Rough figures, taken from calculations and perturbed at random

crystal; symmetry; case; theory; remark; result
wurtzite GaN; P63mc; In on Ga's site next to Si on Ga's site; approximate HSE; -; complex binding energy (energy cost of separating the pair) for neutral pair from neutral constituents 0.42 eV
β-Si3N4; P63/m; Ge on Si's site next to Ti on Si's site; approximate HSE; -; complex binding energy (energy cost of separating the pair) for EF = Ev + Eg/2 -0.07 eV
alpha-Al₂O₃; R3̄c; V_O–Zn_Al center; approximate HSE; -; complex binding energy (energy cost of separating the pair) for Zn_Al⁻ + V_O⁰ -> (Zn_Al-V_O)⁻ 1.7 eV
4H-SiC; -; Cᵢ–C_Si center; approximate HSE; -; complex binding energy (energy cost of separating the pair) for C_Si⁰ + Cᵢ²⁺ -> (C_Si-Cᵢ)²⁺ 3.66 eV
rock salt MgO; -; Ti_Mg–Sc_Mg center; approximate HSE; -; complex binding energy (energy cost of separating the pair) for Sc_Mg⁺ + Ti_Mg⁰ -> (Sc_Mg-Ti_Mg)⁺ -0.09 eV
monoclinic HfO2; P21/c; Sn on Hf's site next to interstitial H; approximate HSE; -; complex binding energy (energy cost of separating the pair) for Sn_Hf²⁻ + Hᵢ⁻ -> (Sn_Hf-Hᵢ)³⁻ -0.35 eV
monoclinic ZrO2; P21/c; Ca on Zr's site next to N on O's site; approximate HSE; "the host may rearrange around Ca_Zr(0); the host may rearrange around N_O(+3)"; complex binding energy (energy cost of separating the pair) for Ca_Zr⁰ + N_O³⁺ -> (Ca_Zr-N_O)³⁺ 2.69 eV
quartz (SiO₂); P3₂21; S_O–C_Si center; approximate HSE; "C_Si–S_O can rearrange into a lower defect; the host may rearrange around C_Si–S_O(+2); S_O(+2) may not be converged; the host may rearrange around S_O(+2)"; complex binding energy (energy cost of separating the pair) for p-type limit, EF = Ev 1.96 eV
ordered Hf₀.₅Zr₀.₅O₂; Pc; W_Hf–La_Zr center, ordered alloy; approximate HSE; -; complex binding energy (energy cost of separating the pair) for EF = Ev + Eg/2 0.89 eV
diamond cubic Si; Fd3̄m; Te_Si–Ga_Si center; approximate HSE; -; complex binding energy (energy cost of separating the pair) for Ga_Si⁻ + Te_Si⁺ -> (Ga_Si-Te_Si)⁰ 0.85 eV
C-type Y₂O₃; -; Hf_Y–Ca_Y center; approximate HSE; -; complex binding energy (energy cost of separating the pair) for neutral pair from neutral constituents 5.39 eV
β-Ga2O3; C2/m; Hf on Ga's site next to Sn on Ga's site; approximate HSE; -; complex binding energy (energy cost of separating the pair) for neutral pair from neutral constituents -0.42 eV
2H-MoS₂; -; V_Mo–O_S center; approximate HSE; -; complex binding energy (energy cost of separating the pair) for O_S⁰ + V_Mo⁰ -> (O_S-V_Mo)⁰ 0.55 eV
wurtzite ZnO; -; S_O–Mg_Zn center; approximate HSE; -; complex binding energy (energy cost of separating the pair) for neutral pair from neutral constituents 0.06 eV
C; Fd3̄m; Si_C–B_C center; approximate HSE; -; complex binding energy (energy cost of separating the pair) for neutral pair from neutral constituents 0.2 eV
sinoite (Si₂N₂O); -; Hᵢ–P_Si center; approximate HSE; "some electrons of P_Si–H_i(-4) may be the host's own; P_Si–H_i(-4) may not be converged; the host may rearrange around P_Si–H_i(-4); some electrons of P_Si(-3) may be the host's own"; complex binding energy (energy cost of separating the pair) for P_Si³⁻ + Hᵢ⁻ -> (P_Si-Hᵢ)⁴⁻ -0.26 eV